Surrogate-model predictions

formula; method; remark; ideal work of separation [J/m2]
copper indium oxide (01-12) (R-3m) with a dihafnium sulfide (0001) (P6_3/mmc) overlayer; ML-predicted r²SCAN+rVV10; this method failed a lab check: work of separation; 4.21
Ca4P2O(001) (I4/mmm) with an iridium oxide (101) (P4_2/mnm) overlayer; ML-predicted r²SCAN+rVV10; this method failed a lab check: work of separation; 1.7
copper antimony disulfide (001) (Pnma) with a lithium peroxide (10-10) (P6_3/mmc) overlayer; ML-predicted r²SCAN+rVV10; -; 0.37
P63/mmc K3P(0001) on Fm-3m Li2O(111); ML-predicted r²SCAN+rVV10; -; 0.22
LaMg(111) (Pm-3m) with a cadmium(0001) (P6_3/mmc) overlayer; ML-predicted r²SCAN+rVV10; -; 1.78
beryllium selenide (100) (F-43m) with a potassium(100) (Im-3m) overlayer; ML-predicted r²SCAN+rVV10; this method failed a lab check: work of separation; 1
Ca4As2O(101) (I4/mmm) with a dimolybdenum carbide (010) (Pbcn) overlayer; ML-predicted r²SCAN+rVV10; this method failed a lab check: work of separation; 1.91
platinum(001) on rhodium silicide (001); ML-predicted r²SCAN+rVV10; this method has passed no lab check, and failed one on pairs that react; 3.75
Imm2 Cu2GeTe3(101) on P63/mmc Li3P(0001); ML-predicted r²SCAN+rVV10; this method failed a lab check: work of separation; 1.23
magnesium antimonide (0001) (P-3m1) with a boron arsenide (111)B (F-43m) overlayer; ML-predicted r²SCAN+rVV10; -; 1
barium zirconate (100) (Pm-3m) with a PrMg2(100) (Fd-3m) overlayer; ML-predicted r²SCAN+rVV10; this method failed a lab check: work of separation; 1.94
cesium hexachloroplatinate (111) (Fm-3m) with a gold(100) (Fm-3m) overlayer; ML-predicted r²SCAN+rVV10; this method failed a lab check: work of separation; 0.46
Fm-3m Rh(110) on P42/mnm IrO2(101); ML-predicted r²SCAN+rVV10; -; 3.22
tungsten(100) (Pm-3n) with a palladium(111) (Fm-3m) overlayer; ML-predicted r²SCAN+rVV10; -; 5.42
Pmn21 Cu3PSe4(010) on I4/mmm Tb2O2Te(101); ML-predicted r²SCAN+rVV10; -; 0.67
molybdenum dioxide (101) (P4_2/mnm) with a TiGa3(101) (I4/mmm) overlayer; ML-predicted r²SCAN+rVV10; -; 2.75
P6222 NbSi2(10-10) on P-62m Pd2Si(10-10); ML-predicted r²SCAN+rVV10; -; 3.41
triiron aluminide (111) (Fm-3m) with a bismuth(0001) (R-3m) overlayer; ML-predicted r²SCAN+rVV10; -; 1.84
KTbS2(10-14) (R-3m) with a VTc(110) (Pm-3m) overlayer; ML-predicted r²SCAN+rVV10; this method failed a lab check: work of separation; 1.87
strontium selenide (100) (Fm-3m) with a PdCoO2(0001) (R-3m) overlayer; ML-predicted r²SCAN+rVV10; this method failed a lab check: work of separation; 1.82
MgPd(111) (Pm-3m) with a Ni2In3(10-10) (P-3m1) overlayer; ML-predicted r²SCAN+rVV10; -; 2.66
Mn2Au(103) (I4/mmm) with a tantalum(110) (Im-3m) overlayer; ML-predicted r²SCAN+rVV10; -; 3.92
R-3m B6P(0001) on P-3m1 MgO2H2(0001); ML-predicted r²SCAN+rVV10; -; 0.34
indium disilicate (010) (C2/m) with a magnesium oxide (100) (Fm-3m) overlayer; ML-predicted r²SCAN+rVV10; -; 1.26
TmTl(100) (Pm-3m) with a Ba3SnO(110) (Pm-3m) overlayer; ML-predicted r²SCAN+rVV10; -; 1.21
barium orthostannate (001) (I4/mmm) with a magnesium germanium arsenide (001) (I-42d) overlayer; ML-predicted r²SCAN+rVV10; -; 1.02
P4mm BaTiO3(110) on Pnma LaInO3(110); ML-predicted r²SCAN+rVV10; -; 1.62
ruthenium(10-11) (P6_3/mmc) with a zirconium monosilicide (001) (Cmcm) overlayer; ML-predicted r²SCAN+rVV10; -; 4.75
praseodymium scandate (001) (Pnma) with a barium magnesium fluoride (010) (Cmc2_1) overlayer; ML-predicted r²SCAN+rVV10; -; 1.02
PrSF(001) (P4/nmm) with a tungsten carbide (10-10) (P-6m2) overlayer; ML-predicted r²SCAN+rVV10; this method failed a lab check: work of separation; 1.46
boron suboxide (10-11) (R-3m) with a diniobium carbide (100) (Pnma) overlayer; ML-predicted r²SCAN+rVV10; this method failed a lab check: work of separation; 3.65
CuAu(101) on GeO2(0001) (quartz structure); ML-predicted r²SCAN+rVV10; this method failed a lab check: a work of adhesion's change between two substrates; 0.54